triclinic FeSb3Ge8As8H20F24 (P1) | ML-DFT-HSE06 | estimated E_g 2.01 eV
amorphous Pb46Al29Zr25 oxide | ML-r²SCAN+rVV10 (remark: a learned potential made the glass) | ΔE_f -2.55 eV/atom